Rough figures, taken from calculations and perturbed at random.

Approximate PBE0 predicts the charge-state transition level (0/-1) referenced to the VBM for Lu on Hf's site next to Mg on Hf's site in monoclinic HfO2 (P21/c) (remark: the host may rearrange around Lu_Hf–Mg_Hf(0); the host may rearrange around Lu_Hf–Mg_Hf(-1)) to be about 0.8 eV.
In the case of a $\mathrm{Cl_{O}}$-$\mathrm{Sr_{Zr}}$ pair in monoclinic ZrO$_{2}$ (remark: Cl_O–Sr_Zr(+1) has rearranged away from the named sites; the host may rearrange around Cl_O–Sr_Zr(+1)), the charge-state transition level (+3/+1) referenced to the VBM from approximate DFT-r2SCAN is about -0.1 eV.
The predicted charge-state transition level (+2/0) referenced to the VBM for Ge on Al's site next to O on N's site in wurtzite AlN (P63mc), using approximate PBE0, is about 3.2 eV.
The value we adopt for the approximate PBE0 charge-state transition level (+3/+2) referenced to the VBM of a $\mathrm{Ba_{Hf}}$-$\mathrm{Cu_{i}}$ pair in monoclinic HfO$_{2}$ (P2$_{1}$/c) (remark: Ba_Hf–Cu_i(+3) may not be converged; the host may rearrange around Ba_Hf–Cu_i(+3)) is about 1.0 eV.
Approximate DFT-r2SCAN predicts the charge-state transition level (-1/-2) referenced to the VBM for O on As's site next to a vacancy of As in zinc-blende AlAs (F-43m) (remark: the host may rearrange around O_As–v_As(-1); O_As–v_As(-2) can rearrange into a lower defect; O_As–v_As can rearrange into a lower defect; at or just beyond a band edge in HSE06) to be about 2.30 eV.
